Estimates, from a fitted model

Columns: ML-estimated energy gap [eV]; ML-estimated θ_D [kelvins]; ML-estimated modulus of rigidity [GPa]; ML-estimated bulk modulus [GPa]
P4/mmm Ba3Sc2SO5 | 3.99 341 45.8 90
CsN15Ta4Zr6 | 1.49 439 98 186
La2Se2.95S0.05 | 1.94 242 30.8 68
Te2TlY | 1.03 166 19.7 32.6
CsAg5Te2.3Se0.7 | 0.61 138 11.8 34.9
Bi2Cl4O13 | 4.77 222 13.5 28.1
Cu3PS0.75Te3.25 | 0.83 229 23.2 57
Sb2S0.59Se2.41 | 1.19 181 15.0 29.6
BeN4Ta2 | 1.61 498 131 262
Cu1.75Zn5.25GeSe5I | 1.95 233 22.9 48.4
Ti0.99Cr0.01O2 | 3.18 766 104 213
K2In3TlS6 | 2.56 196 14.6 26.0
Sn0.8Mn0.2Se | 0.80 187 18.0 39.6
EuLaSb2Se6 | 0.65 194 21.4 48.3
KGdP2S6 | 3.14 223 13.7 29.0
Ag2NiS2 | 0.60 197 22.2 76
MnTb2Se4 | 1.78 213 22.3 62
Hg3Se5Sn | 0.88 149 15.0 34.6
AsCdCuS3 | 1.88 244 20.3 49.2
Na0.6CoAg0.4P3O9 | 3.49 450 32.7 56
KMgTbTe3 | 2.09 173 14.3 23.7
Cd3Ga6K2SSe12 | 2.33 199 15.8 30.6
Ba2As0.51Sb1.49S5 | 1.81 211 16.9 31.8
AuO12P3Sr3 | 2.92 358 31.4 68